Estimates for ideal, clean interfaces

Fm-3m Co2FeAl (111) deposited on P63mc PbI2 (0001) | estimated r2SCAN+rVV10 (remark: this method failed a lab check: work of separation) | work of separation: 1.05 J/m²
Fm-3m BaSe (100) deposited on I4/mmm Ba3In2O6 (001) | estimated r2SCAN+rVV10 | work of separation: 0.6 J/m²
I4/mcm Zr2Ni (110) deposited on Fm-3m TaC (100) | estimated r2SCAN+rVV10 | work of separation: 3.11 J/m²
R-3c LaCuO3 (10-14) deposited on Fd-3m Gd2Sn2O7 (110) | estimated r2SCAN+rVV10 (remark: this method failed a lab check: work of separation) | work of separation: 1.06 J/m²
Cmcm Gd3NbO7 (100) deposited on F-43m AlSb (110) | estimated r2SCAN+rVV10 | work of separation: 1.59 J/m²
P-6m2 MoP (10-11) deposited on R-3m SmSI (0001) | estimated r2SCAN+rVV10 (remark: this method failed a lab check: work of separation) | work of separation: 0.61 J/m²
P21/c MoO2(100) on C2/m CoGe(100) | estimated r2SCAN+rVV10 | work of separation: 1.7 J/m²
P-3m1 CaMg2Bi2 (0001) deposited on F-43m GaAs (100) | estimated r2SCAN+rVV10 | work of separation: 0.97 J/m²
Fd-3m Ge (100) deposited on Fm-3m PbS (100) | estimated r2SCAN+rVV10 | work of separation: 0.9 J/m²
P63/mmc NbSe2 (0001) deposited on P4/nmm BiOI (001) | estimated r2SCAN+rVV10 (remark: this method failed a lab check: work of separation) | work of separation: 0.24 J/m²
Pm-3m TbHg(110) on I41/amd HfSiO4(101) | estimated r2SCAN+rVV10 (remark: this method failed a lab check: work of separation) | work of separation: 2.03 J/m²
Pm-3m PrMg (100) deposited on Pnma Fe3C (110) | estimated r2SCAN+rVV10 | work of separation: 2.82 J/m²